{"compound": "ScMgNb", "space_group": "P4/nmm", "method": "ML-PBEsol", "formation energy [eV/atom]": 0.0}
{"compound": "Y12Si3SnS8", "space_group": "Immm, orthorhombic", "method": "ML-r²SCAN", "formation energy [eV/atom]": -1.9}
{"compound": "KInSi2O6", "space_group": "P2_1/c, monoclinic", "method": "ML-r2SCAN+U", "formation energy [eV/atom]": -2.7}
{"compound": "Sr5Ga", "space_group": "P4/mmm, tetragonal", "method": "ML-r²SCAN", "formation energy [eV/atom]": -0.1}
{"compound": "PtAsSe3", "space_group": "P21/m", "method": "ML-r2SCAN+rVV10", "formation energy [eV/atom]": -0.2}
{"compound": "Fe8ZnAl7", "space_group": "Pm-3m", "method": "ML-r²SCAN", "formation energy [eV/atom]": -0.1}
{"compound": "NiGeRu6", "space_group": "P2/m, monoclinic", "method": "ML-r²SCAN", "formation energy [eV/atom]": 0.1}
{"compound": "Ti5Mo4Zn", "space_group": "P4/mmm, tetragonal", "method": "ML-r²SCAN", "formation energy [eV/atom]": -0.1}
{"compound": "Li3Nd2(BO3)3", "space_group": "P2_1/c, monoclinic", "method": "ML-r2SCAN+rVV10", "formation energy [eV/atom]": -3.0}
{"compound": "W2ReLa2C2", "space_group": "P6_3mc, hexagonal", "method": "ML-r²SCAN", "formation energy [eV/atom]": -0.2}
{"compound": "NiMnFeS4", "space_group": "Imma, orthorhombic", "method": "ML-PBEsol", "formation energy [eV/atom]": -0.6}
{"compound": "Ca3LaB8", "space_group": "P3m1", "method": "ML-r²SCAN", "formation energy [eV/atom]": -0.3}